Estimates for ideal, clean interfaces

crystal  method  remark  ideal work of separation (W_sep) [J/m2]
cubic GaSb(110) grown on cubic SrCl2(110)  estimated r²SCAN+rVV10  -  0.28
orthorhombic BiF3(100) grown on tetragonal GeO2(100)  estimated r²SCAN+rVV10  -  0.83
Fm-3m Ca(111) on P41212 Ti5Si4(001)  estimated r²SCAN+rVV10  -  2
cubic Fe(110) grown on orthorhombic NiSi(011)  estimated r²SCAN+rVV10  -  3.76
hexagonal MgB2(10-11) grown on cubic YPt3(100)  estimated r²SCAN+rVV10  -  3.95
tetragonal Nb21S8(110) grown on hexagonal AlN(10-10)  estimated r²SCAN+rVV10  this method failed a lab check: work of separation  2.28
Pna21 ZnSiN2(100) on R-3m RbDyO2(0001)  estimated r²SCAN+rVV10  -  0.51
trigonal IrGe4(0001) grown on orthorhombic W2C(101)  estimated r²SCAN+rVV10  -  3.77
AlB2-type YSi2(10-11) grown on orthorhombic Pt2Ge3(100)  estimated r²SCAN+rVV10  -  2.31
P-4m2 Si3Ge(112) [diamond structure (110)] on F-43m YNiBi(110)  estimated r²SCAN+rVV10  -  1.96
B2 YAg(110) grown on orthorhombic Pd7Se4(010)  estimated r²SCAN+rVV10  -  3.58
orthorhombic Pd7Se4(110) grown on tetragonal Sr2ZnN2(110)  estimated r²SCAN+rVV10  this method failed a lab check: work of separation  1.59
hexagonal SrPd5(0001) grown on MAX-phase Ti2GaN(0001)  estimated r²SCAN+rVV10  -  5.85
rhombohedral Ni3S2(10-11) grown on rhombohedral NiCl2(0001)  estimated r²SCAN+rVV10  this method failed a lab check: work of separation  0.32
orthorhombic LiC(101) grown on zircon-type TbAsO4(100)  estimated r²SCAN+rVV10  -  0.63
rhombohedral Pt2Te3(0001) grown on CsCl-type PrCd(100)  estimated r²SCAN+rVV10  -  1.77